gallium antimonide/In0.8125Al0.1875P0.75Sb0.25 interface grown on GaSb(001) by ML-HSE06 + spin-orbit coupling (remark: this method failed a lab check) → CBM of In0.8125Al0.1875P0.75Sb0.25 relative to GaSb -0.3 eV
CsThF6 in R-3, No. 148 by ML-r2SCAN+U and HSE06 → high-frequency dielectric constant 2.1
Rb2TcF8 in C2/m, No. 12 by ML-r2SCAN meta-GGA → electron band mass 21 m₀
tetragonal iron platinum (001)/cubic tetracalcium trialuminate (100) stack by ML-r2SCAN+rVV10 with HSE06 band edges (remark: this method failed a lab check) → n-type Schottky barrier 1.5 eV